cesium tungsten oxide Cs5W2O12 [C2/m, no. 12]; ML-HSE06; estimated bandgap energy 2.0 eV
AuS (gold monosulfide) [C2/m, no. 12]; ML-HSE06; estimated bandgap energy 1.0 eV
Ba6TiRu2O12 [C2/m]; ML-HSE06; estimated bandgap energy 0.9 eV
C20H17NO2 [P1, no. 1]; ML-DD-r²SCANH with spin-orbit coupling; estimated bandgap energy 5.0 eV
barium vanadium antimonide BaV2Sb2 [P2_1/m, no. 11]; ML-HSE06; estimated bandgap energy 0.0 eV
LaGeCu2O2Te2 [P4mm, no. 99]; ML-HSE06; estimated bandgap energy 0.0 eV
Mn3O2(TeO3)2 [C2/c]; ML-HSE06; estimated bandgap energy 2.2 eV
Eu2Si3Sn2Te8Pb [P2_1/c, no. 14]; ML-HSE06; estimated bandgap energy 1.3 eV
ordered Cd0.8Zn0.2 [P4/m, no. 83]; ML-HSE06; estimated bandgap energy 0.0 eV
ordered Mg1.875Zn0.125C [F-43m, no. 216]; ML-HSE06+D3; estimated bandgap energy 1.2 eV
lithium thallium silver selenide LiTl2AgSe4 [I-4, no. 82]; ML-HSE06; estimated bandgap energy 0.8 eV
indium chromium chloride In2CrCl4 [I4/mmm, no. 139]; ML-HSE06; estimated bandgap energy 0.0 eV